These calculated values have been blurred a little, so none is exact

wurtzite GaN, substitutional In on the Ga sublattice paired with interstitial N / approximate HSE06 / binding energy for E_F pinned at the valence band's top -0.31 eV
2H-WSe2, Ta substituting for W as a nearest neighbour of the P_Se substitutional defect / approximate HSE06 / binding energy of the complex formed via P_Se(0) + Ta_W(-1) + h⁺ → P_Se–Ta_W(0) -0.32 eV